An Y monovacancy (V_{Y}) in gallium yttrium nitride Ga3YN4 (space group Cm) was studied in ML-hybrid DFT (HSE06) (remark: further charges may be stable), where its charge-state transition level (+/0) referenced to the VBM equals 1.49 eV.
Within ML-hybrid DFT (HSE06), interstitial Lu in Ba3Lu2F12 (space group Pnnm) (remark: further charges may be stable) is found to have a charge-state transition level (+/0) referenced to the VBM of 7.94 eV.
A F monovacancy (V_{F}) in cesium rubidium palladium fluoride Cs3RbPd2F12 (space group Pmn21) was studied in ML-r2SCAN with HSE06 band edges (remark: further charges may be stable), where its charge-state transition level (0/-) referenced to the VBM equals 3.83 eV.
A dilute Sb solute in Sn (space group I41/amd) was studied in ML-DFT (r2SCAN), where its solution energy referenced to the solute's elemental chemical potential equals 0.15 eV.
Within ML-DFT (r2SCAN), Zn5Ge3VN9 (space group P21) is found to have a ΔEf of -0.39 eV per atom.
the calcium cadmium iron phosphide CaCdFe4P4 (space group P3221) was studied in ML-DFT (r2SCAN), where its high-frequency dielectric constant equals 26.4.
Within an ML model of a dielectric-dependent hybrid + SOC, the SrSnxTi1−xO3 (x = 0.75)–PbZrO3 heterointerface (substrate: LaInO3(001)) (remark: this method failed a lab check) is found to have a band offset VBM(first layer) − VBM(second layer) of -1.12 eV.
a TiC(100) contact to Li2O(111) was studied in ML-r2SCAN+rVV10 with HSE06 band edges (remark: this method failed a lab check), where its n-type Schottky barrier equals 4.42 eV.
amorphous Ge0.35Te0.19S0.46 was studied in ML-DFT (r2SCAN) (remark: a learned potential made the glass), where its static relative permittivity equals 10.7.
monolayer SnS on 1T-TaSe2 was studied in ML-r2SCAN+rVV10, where its work of separation without relaxation equals 0.36 J m⁻².
Within ML-r2SCAN+rVV10, Mg2Sn(110) grown on SnTe(100) (remark: this method failed a lab check) is found to have an interfacial work of separation of 0.76 J m⁻².
the yttrium iodide YI3 (space group R-3) was studied in ML-r2SCAN and r2SCAN+rVV10, where its high-frequency dielectric constant equals 4.13.